# Machine-learning estimates for materials that may not exist

Formula  Symmetry  Case  Theory  Remark  Result
CeSbO3  P21/c  -  ML-r2SCAN+rVV10  -  B_0 56 GPa
In0.1875Al0.25Ga0.5625As/Al0.75Ga0.25As0.9375Sb0.0625, strained to GaP (001)  -  -  ML-HSE06 with spin–orbit coupling  this method failed a lab check  conduction band offset (Al0.75Ga0.25As0.9375Sb0.0625 relative to In0.1875Al0.25Ga0.5625As) -0.23 eV
amorphous Ga37Zn32In31 oxide  -  -  ML-r2SCAN  a learned potential made the glass  static relative permittivity ε_r 13.5
ThO2 (111)/Au (001) interface  -  -  ML-r2SCAN+rVV10 with HSE06 band edges  -  Schottky barrier height for electrons 3.19 eV
a-As-Te (38 at.% Te, balance As)  -  -  ML-r2SCAN+D3  a learned potential made the glass  formation energy 0.12 eV atom⁻¹
a-Te-Sb-Ga-Ge-Se (30 at.% Sb, 14 at.% Ga, 13 at.% Ge and 9 at.% Se, balance Te)  -  -  an ML model of a learned potential  -  density 5.56 g/cm3
P4/mmm NbIr(110) on Fm-3m BaS(100)  -  -  ML-r2SCAN+rVV10 with HSE06 band edges  this method failed a lab check  Schottky barrier height for electrons 0.23 eV
Ba2GaGeAs  P21/m  -  ML-r2SCAN+rVV10  -  predicted band gap 0.04 eV
IrCrFe4  F-43m  -  ML-r2SCAN  -  plasma frequency 3.67 eV
defect chalcopyrite ZnIn2Se4 (100) on a CaTe3 (001) (P-421m) substrate  -  -  ML-r2SCAN+rVV10 with HSE06 band edges  -  valence band offset (ZnIn2Se4 relative to CaTe3) -0.42 eV
Mg40Sc5Ni12Rh18  R-3  -  ML-r2SCAN  -  plasma frequency 2.60 eV
ordered Mg0.25Cd0.5Zn0.25Te  I-4  native zinc interstitial (Zn_{i}), in the growth that favours it most  ML-r2SCAN with HSE06 band edges  further charges may be stable  defect formation energy at mid-gap 1.59 eV
Hf (10-10)–ML PtSe2 interface  -  -  ML-r2SCAN+rVV10 with HSE06 band edges  this method failed a lab check  Schottky barrier height for electrons 1.69 eV
amorphous Sb12In5Te83  -  -  ML-r2SCAN+rVV10  a learned potential made the glass  formation energy 0.03 eV atom⁻¹
KNbO3/Sr0.5Ca0.5Zr0.75Ti0.25O3, strained to BaSnO3 (001)  -  -  an ML model of a dielectric-dependent hybrid with spin–orbit coupling  this method failed a lab check  valence band offset (KNbO3 relative to Sr0.5Ca0.5Zr0.75Ti0.25O3) 0.54 eV
Ag18CuN6Se5O18  P3  -  ML-r2SCAN  -  modulus of rigidity (G) 11.4 GPa
P63/mmc Zn(0001) on P63/mmc Pt2Si3(10-10)  -  -  ML-r2SCAN+rVV10  this method failed a lab check  separation work 1.50 J/m2
amorphous tungsten titanium lead oxide (Ti/(W+Ti+Pb) = 0.24, Pb/(W+Ti+Pb) = 0.12)  -  -  ML-r2SCAN+rVV10  a learned potential made the glass  density 5.59 g/cm3
Cu2CdGeTe2Se2  Fmm2  nitrogen replacing selenium (N_{Se}), in the growth that favours it most  ML-r2SCAN+rVV10 with HSE06 band edges  further charges may be stable  defect formation energy at mid-gap 2.57 eV
Cu2ScTe3  P21/m  -  ML-r2SCAN+D4  -  modulus of rigidity (G) 13.0 GPa
Hf5Si3/Si (110) Schottky contact, with B segregated at the interface  -  -  ML-r2SCAN  -  interface energy E_int 0.85 J/m2
(211)-oriented MgAuZn2 surface  F-43m  -  ML-r2SCAN  -  surface energy σ 0.82 J/m2
a-Se-Sb-Si (38 at.% Sb and 19 at.% Si, balance Se)  -  -  ML-r2SCAN with HSE06's shift  a learned potential made the glass; this method failed a lab check  predicted optical band gap E_g from the Tauc plot 0.94 eV
Rh2S3  Pbcn  neutral rhodium vacancy defect (Vac_{Rh}), Rh-rich  ML-r2SCAN  -  formation enthalpy 3.24 eV